These calculated values have been blurred a little, so none is exact

compound & space group & system & theory & remark & result \\
\hline
beta-gallium oxide & - & C-Mg pair (C_O–Mg_Ga) & approximate hybrid DFT (HSE06) & the host may rearrange around C_O–Mg_Ga(+3) & trap level Et − Ev (+3/+2) 2.55 eV \\
hafnon (hafnium silicate) & - & Si on the Hf site & approximate hybrid DFT (HSE06) & - & trap level Et − Ev (0/−1) 5.23 eV \\
hafnium oxide (HfO2) & Pca21 & C-Ti pair (C_O–Ti_Hf) & approximate hybrid DFT (HSE06) & - & trap level Et − Ev (+2/−2) 4.01 eV \\
m-zirconia & - & N-Si pair (N_O–Si_Zr) & approximate hybrid DFT (HSE06) & - & trap level Et − Ev (+3/+2) 2.25 eV \\
ZB gallium arsenide & - & Ga-S pair (Ga_As–S_As) & approximate hybrid DFT (HSE06) & - & trap level Et − Ev (0/−1) 0.27 eV \\
w-aluminum nitride & - & N interstitial & approximate hybrid DFT (HSE06) & - & trap level Et − Ev (0/−1) 2.53 eV \\
HZO (HfZrO4) & Pc & W-H pair (W_Hf–H_i), an ordered alloy & approximate hybrid DFT (HSE06) & - & trap level Et − Ev (−1/−2) 4.63 eV \\
bixbyite indium oxide & Ia-3 & N-Si pair (N_O–Si_In) & approximate hybrid DFT (HSE06) & the host may rearrange around N_O–Si_In(+2) & trap level Et − Ev (+2/0) 1.98 eV \\
4H-silicon carbide & P63mc & Mg-Ti pair (Mg_Si–Ti_Si) & approximate hybrid DFT (HSE06) & - & trap level Et − Ev (+1/0) 0.23 eV \\
zinc-blende indium phosphide & - & Ga-for-P substitution & approximate hybrid DFT (HSE06) & Ga_P(+1) can rearrange into a lower defect & trap level Et − Ev (+4/+1) 0.1 eV \\
hexagonal gallium nitride & - & Ca-P pair (Ca_Ga–P_N) & approximate hybrid DFT (HSE06) & Ca_Ga–P_N can rearrange into a lower defect & trap level Et − Ev (+1/0) 0.95 eV \\
alpha-alumina & R-3c & Mg-Zn pair (Mg_Al–Zn_Al) & approximate hybrid DFT (HSE06) & - & trap level Et − Ev (0/−1) 1.18 eV \\
quartz (silica) & P3221 & Hf-Mg pair (Hf_Si–Mg_Si) & approximate hybrid DFT (HSE06) & - & trap level Et − Ev (−1/−2) 4.02 eV \\
zincite (zinc oxide) & - & F-N pair (F_O–N_O) & approximate hybrid DFT (HSE06) & F_O–N_O(+5) has rearranged away from the named sites; F_O–N_O(+5) may not be converged & trap level Et − Ev (+5/+1) -0.04 eV \\